# Approximate values from a learned model

With ML-r²SCAN, we obtain for YCo₂GeSb (P4/m, No. 83) a bulk modulus of 115 GPa.

Calculations on AlFe₅Co₂Ni₂ (R3̄m, No. 166) with ML-r²SCAN yield a bulk modulus of 180 GPa.